Machine-learning estimates, not calculations

* Si, pair made of an indium substitutional and interstitial vanadium: estimated HSE06 pairing energy (EF at midgap, isolated defects minus complex) 0.98 eV
* rutile GeO2, pair made of carbon at the germanium position and molybdenum at the germanium position: ML-estimated HSE06 pairing energy (EF at midgap, isolated defects minus complex) 0.77 eV
* cubic Sc2O3 (Ia-3), interstitial Co next to interstitial Sc: surrogate HSE06 (remark: shallow levels aren't counted) (2-/-) double acceptor level above the valence band 5.68 eV
* 4H-SiC (P63mc), Be on Si's site next to Pd on C's site: ML-HSE06 pairing energy (Be(Si)[2-] + Pd(C)[0] ⇌ (Be(Si)-Pd(C))[2-], isolated defects minus complex) 1.45 eV
* bixbyite In2O3 (Ia-3), pair made of phosphorus at the oxygen position and yttrium at the indium position: ML-HSE06 pairing energy (P(O)[3+] + Y(In)[0] ⇌ (P(O)-Y(In))[3+], isolated defects minus complex) 0.09 eV
* MgO (Fm-3m), Sc on Mg's site next to Te on O's site: surrogate HSE06 (remark: shallow levels aren't counted) (3+/4+) transition level above the valence band 0.05 eV
* hexagonal La2O3 (P-3m1), oxygen-vacancy-assisted migration of oxygen-site chlorine, 3+ charge state: estimated r²SCAN migration barrier 1.39 eV
* corundum (Al2O3), pair made of carbon at the aluminum position and iron at the aluminum position: estimated HSE06 pairing energy (neutral defects, isolated defects minus complex) 1.79 eV
* monoclinic HfO2 (P21/c), pair made of lanthanum at the hafnium position and interstitial nitrogen: estimated HSE06 pairing energy (La(Hf)[-] + N(i)[3+] ⇌ (La(Hf)-N(i))[2+], isolated defects minus complex) 1.22 eV
* 2H-MoS2, pair made of a sulfur vacancy defect and interstitial lithium: ML-HSE06 pairing energy (v(S)[2-] + Li(i)[+] ⇌ (v(S)-Li(i))[-], isolated defects minus complex) 1.3 eV
* GaInO4Zn (P2/m), pair made of beryllium at the indium position and lithium at the zinc position, an ordered alloy: ML-HSE06 pairing energy (EF at the VBM, isolated defects minus complex) 0.47 eV
* CuAu-I ordered InGaAs2 (P-4m2), Sc on In's site next to a vacancy of As, an ordered alloy: estimated HSE06 pairing energy (Sc(In)[0] + v(As)[+] ⇌ (Sc(In)-v(As))[+], isolated defects minus complex) 0.08 eV
* wurtzite BeO (P63mc), interstitial tantalum (Ta(i)) diffusion, 2+ charge state: ML-r²SCAN migration barrier 1.98 eV
* AlN, pair made of silver at the aluminum position and manganese at the aluminum position: ML-predicted HSE06 (remark: shallow levels aren't counted) (2-/-) double acceptor level above the valence band 2.53 eV
* zinc-blende CdTe (F-43m), Re on Cd's site next to Si on Cd's site: surrogate HSE06 (remark: shallow levels aren't counted) (2+/3+) triple donor level above the valence band 0.68 eV
* beta-N4Si3, pair made of indium at the silicon position and titanium at the silicon position: surrogate HSE06 (remark: shallow levels aren't counted) (2-/-) double acceptor level below the conduction band 1.54 eV
* ZnTe (F-43m), Y migration by the interstitial mechanism, zinc-blende, charge +3: surrogate HSE06 migration barrier 1.37 eV
* cuprite Cu2O (Pn-3m), interstitial vanadium diffusion, 2+ charge state: ML-estimated r²SCAN migration barrier 0.83 eV
* monoclinic O2Zr (P21/c), interstitial vanadium diffusion, 4+ charge state: ML-HSE06 migration barrier 2.2 eV
* BN (F-43m), pair made of aluminum at the boron position and titanium at the boron position: estimated HSE06 (remark: shallow levels aren't counted) acceptor ionization energy (-/0) 4.94 eV
* wurtzite GaN (P63mc), Al on Ga's site next to As on Ga's site: surrogate HSE06 pairing energy (Al(Ga)[0] + As(Ga)[0] ⇌ (Al(Ga)-As(Ga))[0], isolated defects minus complex) 0.06 eV
* HfZrO4 (Pc), B on Zr's site next to N on O's site, an ordered alloy: ML-HSE06 pairing energy (EF at the CBM, isolated defects minus complex) -0.33 eV
* ceria (CeO2) (Fm-3m), pair made of lutetium at the cerium position and scandium at the cerium position: estimated HSE06 (remark: shallow levels aren't counted) (2-/0) transition level above the valence band 1.1 eV
* NTi, nitrogen-vacancy-assisted migration of nitrogen-site platinum: ML-estimated r²SCAN migration barrier 3.72 eV
* cubic CaF2, pair made of boron at the calcium position and magnesium at the calcium position: surrogate HSE06 pairing energy (B(Ca)[2-] + Mg(Ca)[-] ⇌ (B(Ca)-Mg(Ca))[3-], isolated defects minus complex) 0.51 eV
* anatase O2Ti, pair made of silver at the titanium position and fluorine at the oxygen position: ML-predicted HSE06 (remark: shallow levels aren't counted) (2-/0) transition level above the valence band 1.6 eV
* α-quartz O2Si (P3221), oxygen-vacancy-assisted migration of oxygen-site phosphorus, 1- charge state: estimated HSE06 migration barrier 4.98 eV
* monoclinic Ga2O3, pair made of molybdenum at the gallium position and a gallium interstitial: ML-predicted HSE06 pairing energy (Mo(Ga)[+] + Ga(i)[3+] ⇌ (Mo(Ga)-Ga(i))[4+], isolated defects minus complex) -0.78 eV
* SeZn, selenium-vacancy-assisted migration of selenium-site sulfur, 1+ charge state: estimated r²SCAN migration barrier 1.9 eV
* zinc-blende InP (F-43m), C on P's site next to Ga on P's site: ML-HSE06 pairing energy (C(P)[-] + Ga(P)[0] ⇌ (C(P)-Ga(P))[-], isolated defects minus complex) 0.36 eV
* zinc-blende AlAs (F-43m), Se on As's site next to Te on As's site: estimated HSE06 pairing energy (EF at midgap, isolated defects minus complex) -0.33 eV
* OZn, pair made of copper at the zinc position and interstitial cobalt: ML-HSE06 pairing energy (EF at the CBM, isolated defects minus complex) 1.12 eV